Values estimated by a neural network for known or invented materials (not calculations)

[ML-r2SCAN+rVV10] P2/c ZnWO4(111) on Pnma YF3(010) (remark: this method failed a lab check): ideal work of separation (W_sep) = 0.76 J/m^2
[ML-r2SCAN and HSE06] Ca11Ti2Zn3Ge15O48 in #2: high-frequency dielectric constant = 3.44
[ML-r2SCAN+rVV10] FeCrO2(OH)2 in #160: shear modulus G = 54 GPa
[ML-r2SCAN] NaInAs2O7 in #5: incompressibility = 89 GPa
[ML-r2SCAN] Ta5Sn4 in #193, (Sn_Ta + Ta_Sn) defect complex, charge: 0: antisite pair formation energy (nearby sites) = 2.25 eV
[ML-RPBE] MgInSn4 in #12, (131) surface: energy of nitrogen adsorption with the revised Perdew–Burke–Ernzerhof (RPBE) functional = 0.75 eV
[ML-r2SCAN] ordered Sr0.25Ca0.75O in #221: incompressibility = 110 GPa
[ML-r2SCAN+rVV10, quasi-harmonic to first order] LuAgMg2S4 in #65: mean linear thermal expansion coefficient at 300 K from r2SCAN = 16.1 ppm/K
[ML-r2SCAN+rVV10] stack of two FeBr2 monolayers (remark: this method failed a lab check): work of adhesion (W_ad) = 0.214 J/m^2
[ML-HSE06] Cs2Pb(CO3)2 in #166: estimated band gap E_g = 4.72 eV
[ML-r2SCAN] MgB4ON4 in P63: shear modulus G = 208 GPa
[ML-r2SCAN] Cr5GaAl2B2 in #127, (Al_Ga + Ga_Al) defect complex, charge: 0: antisite pair formation energy (nearby sites) = 0.25 eV
[ML-r2SCAN+rVV10] amorphous Ti60Al20Si20 oxide (remark: a learned potential made the glass): formation energy E_f = -3.19 eV/atom
[ML-r2SCAN+rVV10] Hf(0001)–ML α-In2Se3 (tetrahedral In down) interface: unrelaxed work of separation W_sep = 5.55 J/m^2
[ML-DD-RSH-CAM] SrSnF6 in #225, F vacancy (V_F) (remark: further charges may be stable): E(0/1+) - E_VBM = 8.53 eV
[ML-r2SCAN+rVV10] C10H20N4O4S in #2: shear modulus G = 6.6 GPa
[ML-r2SCAN] FrSiNO4 in #8: low-frequency dielectric constant = 5.70
[ML-r2SCAN] TiRh4Ca2In in P4/mmm: ΔE_f = -0.61 eV/atom
[ML-r2SCAN with HSE06's shift] Si0.56Al0.28Zr0.09B0.07O0.8N0.68 glass (remark: a learned potential made the glass; this method failed a lab check): estimated optical band gap (Tauc) = 3.99 eV
[ML-r2SCAN] Cr11As4 in #12, (001) surface: surface energy σ = 1.11 J/m^2
[ML-r2SCAN] Y2PtCu3Ga4 in #115: incompressibility = 113 GPa
[ML-r2SCAN+rVV10 with HSE06 band edges] BaAgSb(10-12)/AlP(110) heterostructure: VBO (BaAgSb relative to AlP) = 1.73 eV
[ML-r2SCAN] Cu2MnSnS4 in #111: shear modulus G = 26.5 GPa
[ML-r2SCAN] TiWB4 in #71, (112) surface: work function Φ = 4.58 eV